Estimated by a model fitted to DFT

Task: estimate the ML-r2SCAN+rVV10 result for the Mo3Ga(110) [Pm-3n]/ZrIr3(110) [Pm-3m] interface.
Answer: work of separation 6.3 J m-2

Task: estimate the ML-r2SCAN+rVV10 result for the FePd(001) [P4/mmm]/BaPdS2(010) [Cmcm] interface (remark: this method failed a lab check: work of separation).
Answer: work of separation 1.7 J m-2